Surrogate-model predictions for known or invented materials (not simulated directly):

silver iridium gallium boride (Ag₂Ir₅GaB₂) in P4/mbm, neutral Ga-site vacancy (V_Ga), Ga-rich limit; ML-DFT-r2SCAN; formation energy E_f: 2.62 eV
tantalum vanadium oxide (Ta₆V₃O₁₁) in P3̄m1, neutral O-site vacancy (v_O), O-rich limit; ML-r²SCAN+U; formation energy E_f: 5.57 eV
La₄O₄Se₃ in Amm2, neutral O-site vacancy (V_O), O-rich limit; ML-DFT-r2SCAN; formation energy E_f: 6.43 eV
Li4FeTe3O12 in P1, neutral O vacancy, O-rich; ML-r²SCAN+U; formation energy E_f: 1.79 eV
MgIrTlH6 in P312, neutral Ir vacancy, Ir-rich; ML-DFT-r2SCAN; formation energy E_f: 2.35 eV
magnesium nitride (Mg₂N) in Pbcn, neutral Mg-site vacancy (V_Mg), Mg-rich limit; ML-DFT-r2SCAN; formation energy E_f: 1.27 eV
BZT (Ta₂ZnBa₃O₉), neutral Ta-site vacancy (V_Ta), Ta-rich limit; ML-DFT-r2SCAN; formation energy E_f: 15.19 eV
Y-Pt-Ni compound YPt₅Ni₂ in I4/mmm, neutral Y-site vacancy (V_Y), Y-rich limit; ML-DFT-r2SCAN; formation energy E_f: 5.25 eV
barium titanium copper arsenide (BaTi₅Cu₃As₅) in C2/m, neutral Cu-site vacancy (V_Cu), Cu-rich limit; ML-DFT-r2SCAN; formation energy E_f: 0.42 eV
tungsten telluride (W₂Te₃) in P2₁/m, neutral Te-site vacancy (V_Te), Te-rich limit; ML-DFT-r2SCAN; formation energy E_f: 2.28 eV
YAlO3 in Pm-3m, neutral Al vacancy, Al-rich; ML-DFT-r2SCAN; formation energy E_f: 11.52 eV
Sr₉Sb₂S₆ in P3̄m1, neutral S-site vacancy (V_S), S-rich limit; ML-r²SCAN+rVV10; formation energy E_f: 5.24 eV
Bi₂TeO₆ in Cc, neutral Bi-site vacancy (V_Bi), Bi-rich limit; ML-DFT-r2SCAN; formation energy E_f: 6.85 eV
Pr-Pd-Au compound PrPdAu₂ in R3̄m, neutral Pd-site vacancy (V_Pd), Pd-rich limit; ML-DFT-r2SCAN; formation energy E_f: 0.99 eV
SrSc3O6 in R-3, neutral O vacancy, O-rich; ML-DFT-r2SCAN; formation energy E_f: -0.34 eV
iridium nickel silicide (Ir₄Ni₂Si₃) in Cmmm, neutral Ni-site vacancy (V_Ni), Ni-rich limit; ML-DFT-r2SCAN; formation energy E_f: 0.92 eV
Na-Pa-Cr-Hg compound Na₃PaCr₂Hg₂₄ in I4/mmm, neutral Na-site vacancy (V_Na), Na-rich limit; ML-DFT-r2SCAN; formation energy E_f: 1.09 eV
SrSnSb2 in I-42d, neutral Sb vacancy, Sb-rich; ML-r²SCAN+rVV10; formation energy E_f: 0.81 eV
CdTiB₂O₆ in R3̄, neutral O-site vacancy (V_O), O-rich limit; ML-DFT-HSE06; formation energy E_f: 5.69 eV
Y3BiO7 in P-1, neutral O vacancy, O-rich; ML-DFT-r2SCAN; formation energy E_f: 1.83 eV
sodium cadmium tin oxide (Na₂CdSnO₄) in F4̄3m, neutral O-site vacancy (V_O), O-rich limit; ML-DFT-HSE06; formation energy E_f: 3.22 eV
Rh-Sn-In compound Rh₄SnIn₃ in Pm, neutral In-site vacancy (V_In), In-rich limit; ML-DFT-r2SCAN; formation energy E_f: 2.40 eV
Ca5Si3Ag6Te7Se7 in C2/m, neutral Ag vacancy, Ag-rich; ML-r²SCAN+rVV10; formation energy E_f: 0.15 eV
HfSi₂O₆ in P4₂/mnm, neutral O-site vacancy (V_O), O-rich limit; ML-DFT-r2SCAN; formation energy E_f: 6.46 eV